Estimates, from a fitted model

compound | ML-estimated formation enthalpy [eV per atom]
Li₂₃Sc₆ | 0.02
orthorhombic YS₃Ga (Pnma, no. 62) | -1.66
Mn₂O | -1.16
Ni₁₇Si₄ | -0.36
NiRh₄Fe₅ | -0.16
HoGa3Ba2O8 | -2.87
hexagonal RhBr (P6₃/mmc, no. 194) | -0.28
Co2GeH2O5 | -1.45
Cr₄V₂O₁₁ | -2.38
AgNdO₃ | -1.96
Ba15Ga2W3O27 | -2.92
Ga₄C₃ | 0.16
Rb5TlO4 | -1.27
tetragonal As₀.₈₄Ni₀.₁₆O₂ (P4₂/mnm, no. 136) | -1.36
TiI₄O₁₂ | -0.78
Al₉Ni₃Tb | -0.48
LiMnSi₂Se₆ | -0.76
Gd₀.₄Sc₀.₆OF | -4.14
SbP₂Pd₄ | -0.51
Hf₅Si₃ | -0.85
cubic Si₂TiPb (Fm-3m, no. 225) | -0.26
Al2Co2SO8 | -2.24
KS₂ | -0.80
Ba3Al6W2O18 | -3.13